Output of a DFT surrogate for known or invented materials:

ML-r2SCAN run on SrCa2O3 (space group I4/mmm), (111)-oriented surface finished: ionization potential = 3.63 eV
ML-r2SCAN run on MnTi7O16 (space group P21/m), (20-1)-oriented surface finished: adsorption energy of OOH by r2SCAN = 4.31 eV